Estimated by a model fitted to DFT

1. AlInP2(112) [zincblende (110)]/SnO2(100) interface: surrogate r2SCAN+rVV10 W_sep 1.34 J/m2
2. Pm-3m Sr3SnO(100) on Pm-3m Sr3BiN(100): surrogate r2SCAN+rVV10 (remark: this method failed a lab check: work of separation) W_sep 1.09 J/m2
3. P21/c LaVO4(010) on P-3m1 La2O3(0001): surrogate r2SCAN+rVV10 W_sep 0.81 J/m2
4. Pb(111)/LiYF4(101) interface: surrogate r2SCAN+rVV10 (remark: this method failed a lab check: a work of adhesion's change between two substrates) W_sep 0.29 J/m2
5. Li2O(111)/InP(111)A interface: surrogate r2SCAN+rVV10 W_sep 0.43 J/m2
6. hexagonal MoS2(0001)/6H SiC(0001)A interface: surrogate r2SCAN+rVV10 W_sep 1.16 J/m2
7. Ba2Nb5O9(001)/YGa2(0001) interface: surrogate r2SCAN+rVV10 W_sep 2.23 J/m2
8. Im-3m Li(100) on P63/mmc Sr(10-10): surrogate r2SCAN+rVV10 W_sep 0.77 J/m2
9. HoNiSb(110)/CuGaS2(110) interface: surrogate r2SCAN+rVV10 W_sep 1.32 J/m2
10. TiN(100)/V2AlC(0001) interface: surrogate r2SCAN+rVV10 W_sep 3.16 J/m2
11. Al(001)/diamond-type C(001) interface: surrogate r2SCAN+rVV10 (remark: this method failed its lab check) W_sep 2.72 J/m2
12. PtCoO2(01-12)/CrSb(10-10) interface: surrogate r2SCAN+rVV10 W_sep 1.98 J/m2
13. Pd(111)/GaGeTe(0001) interface: surrogate r2SCAN+rVV10 (remark: this method failed a lab check: work of separation) W_sep 1.26 J/m2
14. LuRh2(110)/Si2N2O(110) interface: surrogate r2SCAN+rVV10 (remark: this method failed a lab check: work of separation) W_sep 2.5 J/m2
15. Imm2 Cu2SnTe3(121) on I41/amd Sn(100): surrogate r2SCAN+rVV10 W_sep 0.7 J/m2
16. MgBe2N2(0001)/B6P(0001) interface: surrogate r2SCAN+rVV10 W_sep 2.04 J/m2
17. Fe(110)/Li2O(111) interface: surrogate r2SCAN+rVV10 (remark: this method failed a lab check: a work of adhesion's change between two substrates) W_sep 0.77 J/m2
18. Nb3Te4(10-10)/Ir3Si(001) interface: surrogate r2SCAN+rVV10 W_sep 2.35 J/m2
19. I41/amd GdVO4(110) on Pm-3m CsHgF3(100): surrogate r2SCAN+rVV10 W_sep 1 J/m2
20. Pb(100)/YNi2(111) interface: surrogate r2SCAN+rVV10 W_sep 2.34 J/m2
21. Sb(0001)/W-terminated WC(0001) interface: surrogate r2SCAN+rVV10 (remark: this method has passed no lab check, and failed one on pairs that react) W_sep 1.91 J/m2
22. Ca3WO6(010)/LaCrO3(100) interface: surrogate r2SCAN+rVV10 W_sep 2.98 J/m2
23. TmTl(110)/cubic ZnS(110) interface: surrogate r2SCAN+rVV10 (remark: this method failed a lab check: work of separation) W_sep 1.61 J/m2
24. GeS(100)/cubic C(111) interface: surrogate r2SCAN+rVV10 W_sep 2.71 J/m2
25. Fm-3m Pt(100) on R-3m Bi(01-15): surrogate r2SCAN+rVV10 W_sep 2.82 J/m2
26. GaPO4(10-12)/FeP2(010) interface: surrogate r2SCAN+rVV10 W_sep 1.32 J/m2
27. InSb(110)/BaZnOS(110) interface: surrogate r2SCAN+rVV10 W_sep 0.9 J/m2
28. Fd-3m Co3O4(100) on P4/nmm SrHCl(001): surrogate r2SCAN+rVV10 W_sep 1.11 J/m2
29. Ge(110)/Ga2Se3(010) interface: surrogate r2SCAN+rVV10 W_sep 1.45 J/m2
30. InS(010)/FeF2(101) interface: surrogate r2SCAN+rVV10 W_sep 1 J/m2
31. Nb2GaC(0001)/TiO2(101) [P42/mnm] interface: surrogate r2SCAN+rVV10 (remark: this method failed a lab check: work of separation) W_sep 3.19 J/m2
32. WSi2(001)/CaCrO4(110) interface: surrogate r2SCAN+rVV10 (remark: this method failed a lab check: work of separation) W_sep 1.76 J/m2